Calculated results with some random noise added

fluorite CaF2, complex of an empty F lattice site and a vacancy on the F sublattice at nearest-neighbour separation
functional: approximate HSE06
ε(0/-1) above the valence band maximum: 8.71 eV

monoclinic ZrO2, nearest-neighbor pair of yttrium on the zirconium site and an yttrium atom occupying a zirconium site
functional: approximate HSE06
remark: the host may rearrange around Y_Zr–Y_Zr(+1)
location of ε(+1/0) above the valence band edge: 0.71 eV

monoclinic HfO2, substitutional Sr on the Hf sublattice paired with a V_O vacancy
functional: approximate HSE06
remark: the host may rearrange around Sr_Hf–v_O(+2); a lower state of Sr_Hf–v_O(+2) may be missing; the host may rearrange around Sr_Hf(0)
binding energy of the pair in charge state +2: 1.18 eV

diamond cubic Si in Fd-3m, single Ge atom replacing Si in the first coordination shell of interstitial Li
functional: approximate HSE06
binding energy of the +1 complex: 0.03 eV

monoclinic Ga2O3, complex of C on the O site and Mg replacing a Ga atom
functional: approximate HSE06
remark: the host may rearrange around C_O–Mg_Ga(+3)
ε(+3/+2) referenced to the valence band edge: 2.6 eV

4H-SiC, As-on-Si substitution with the Ga-on-Si substitution as its nearest neighbour
functional: approximate HSE06
binding energy for E_F pinned at mid-gap: 0.73 eV

CdTe, Be interstitial in charge state +2, zinc-blende
functional: approximate r2SCAN
migration barrier (in all three dimensions): 0.73 eV

wurtzite GaN, Ga monovacancy with the Mn_Ga substitutional defect as its nearest neighbour
functional: approximate HSE06
binding energy (positive if they attract) (Mn_Ga(-1) + v_Ga(-2) → Mn_Ga–v_Ga(-3)): 0.02 eV

BAs, 0 state of Ni in interstitial configuration, zinc-blende
functional: approximate HSE06
migration barrier (in all three dimensions): 0.8 eV

zinc-blende GaSb, vacant Sb site
functional: approximate HSE06
remark: v_Sb(-1) can rearrange into a lower defect; v_Sb(-2) can rearrange into a lower defect; v_Sb can rearrange into a lower defect; at or just beyond a band edge in HSE06
transition level above valence band (-1/-2): 0.65 eV

zinc-blende GaAs, Mg on Ga's site next to Si on As's site
functional: approximate HSE06
charge-conserving binding energy for Mg_Ga(-1) + Si_As(-1) + h⁺ → Mg_Ga–Si_As(-1): -0.05 eV

zinc-blende ZnSe, complex of a missing Se atom and a H_i interstitial
functional: approximate HSE06
fixed-charge binding energy for v_Se(0) + H_i(-1) → v_Se–H_i(-1): 2.17 eV